Surrogate-model predictions

Formula, Functional, Work per unit area to separate the interface into two free surfaces [J/m2]
RbBr (110)/SiC2N4 (100) interface, ML-r²SCAN+rVV10, 0.44
MgPd (100)/CoSi2 (110) interface, ML-r²SCAN+rVV10, 3.34